Calculated results with some random noise added

| Formula | Space group | Case | Functional | Remark | Result |
|---|---|---|---|---|---|
| α-Al2O3 | - | Mg on Al's site next to Si on Al's site | approximate HSE06 | - | stabilization energy of the pair in Mg_Al(-1) + Si_Al(+1) → Mg_Al–Si_Al(0) 0.75 eV |
| monoclinic HfO2 | - | vacant O site as a nearest neighbour of Zr substituting for Hf | approximate HSE06 | - | equilibrium binding energy at mid-gap -0.13 eV |
| wurtzite AlN | - | single Be atom replacing Al paired with Be substituting for Al at nearest-neighbour distance | approximate HSE06 | - | binding energy (Fermi level at mid-gap) -0.9 eV |
| HfZrO4 | Pc | titanium replacing a hafnium atom beside aluminum substituting for zirconium, an ordered alloy | approximate HSE06 | the host may rearrange around Al_Zr–Ti_Hf(+2); the host may rearrange around Al_Zr(+1); the host may rearrange around Ti_Hf(+2) | binding energy (positive if they attract) (Fermi level at the host's own trapped hole's level) 0.06 eV |
| silicon | - | complex of one Sb atom in place of a host Si atom and Sb at a site normally held by Si at nearest-neighbour separation | approximate HSE06 | - | binding energy at E_F = the valence band's top -0.28 eV |
| monoclinic ZrO2 | P21/c | Sr-on-Zr substitution adjacent to F at a site normally held by O | approximate HSE06 | - | fixed-charge binding energy for F_O(+1) + Sr_Zr(-2) → F_O–Sr_Zr(-1) 0.72 eV |
| orthorhombic Si2N2O | - | nearest-neighbor pair of a vacancy on the oxygen site and carbon substituting for nitrogen | approximate HSE06 | - | binding energy associated with C_N(-1) + v_O(0) → C_N–v_O(-1) 0.54 eV |
| wurtzite GaN | P63mc | S in place of one N atom next to a vacant N site | approximate HSE06 | - | E_B (neutral) 1.01 eV |
| wurtzite ZnO | - | S on the O sublattice next to Sn substituting for Zn | approximate HSE06 | - | pair binding energy (S_O(0) + Sn_Zn(+1) + e⁻ → S_O–Sn_Zn(0)) 0.05 eV |
| 2H-MoS2 | - | F in place of one S atom paired with a Nb_Mo substitution | approximate HSE06 | - | binding energy (positive if they attract) (between neutral defects) 1.53 eV |
| quartz (SiO2) | P3221 | complex of Hf substituting for Si and interstitial Na | approximate HSE06 | the host may rearrange around Hf_Si–Na_i(-1); the host may rearrange around Na_i(-1) | binding energy (positive if they attract) (Hf_Si(0) + Na_i(-1) → Hf_Si–Na_i(-1)) 0.95 eV |
| 4H-SiC | P63mc | 1NN complex of a single N atom replacing C with one N atom in place of a host C atom | approximate HSE06 | - | neutral complex dissociation energy 0.67 eV |
| ZB GaAs | - | complex of substitutional nitrogen on the arsenic sublattice and an extra, interstitial lithium atom | approximate HSE06 | the host may rearrange around N_As–Li_i(-1) | binding energy (positive if they attract) (Fermi level at the conduction band's bottom) -0.06 eV |
| monoclinic Ga2O3 | - | one Zr atom in place of a host Ga atom directly beside a single N atom replacing O | approximate HSE06 | - | binding energy for all-neutral constituents 1.96 eV |
| cassiterite (SnO2) | - | Ga on Sn's site next to Nb on Sn's site | approximate HSE06 | - | binding energy for E_F pinned at the valence band's top -0.43 eV |
| tetragonal SrTiO3 | - | complex of Mg replacing a Ti atom and a Mg atom occupying a Ti site | approximate HSE06 | sensitive to the host's soft mode; the perfect host can distort, which the reference lacks; the host may rearrange around Mg_Ti–Mg_Ti(0); the host may rearrange around Mg_Ti(0) | binding energy (positive if they attract) (between neutral defects) -0.12 eV |
| anatase TiO2 | - | vacancy on the O site paired with a V_Ti vacancy | approximate HSE06 | - | association energy for v_O(+2) + v_Ti(-4) → v_O–v_Ti(-2) 1.48 eV |
| c-In2O3 | - | complex of Ga on the In site and a N atom occupying an O site | approximate HSE06 | - | binding energy (positive if they attract) (Ga_In(0) + N_O(0) → Ga_In–N_O(0)) 0.65 eV |
| zinc-blende GaP | - | Si on Ga's site next to Si on Ga's site | approximate HSE06 | - | binding energy (positive if they attract) (Si_Ga(+1) + Si_Ga(+1) + 2 e⁻ → Si_Ga–Si_Ga(0)) 0.65 eV |
| hafnon, HfSiO4 | - | complex of Ti substituting for Hf and Y on the Hf sublattice at nearest-neighbour separation | approximate HSE06 | - | binding energy when E_F lies at the valence band's top 0.33 eV |
| diamond-cubic Ge | - | C on Ge's site next to P on Ge's site | approximate HSE06 | - | charge-neutral pair binding energy 0 eV |
| diamond | - | complex of a Si_C substitution and a H_i interstitial | approximate HSE06 | Si_C–H_i(0) is lower with its parts further apart | charge-neutral pair binding energy -0.84 eV |
| rutile GeO2 | - | first-neighbour pair formed by one Al atom in place of a host Ge atom and a single Si atom replacing Ge | approximate HSE06 | - | equilibrium binding energy at mid-gap 0.01 eV |
| beta-Si3N4 | - | one C atom in place of a host Si atom next to the B_Si substitutional defect | approximate HSE06 | - | binding energy (positive if they attract) (B_Si(-1) + C_Si(0) → B_Si–C_Si(-1)) -0.3 eV |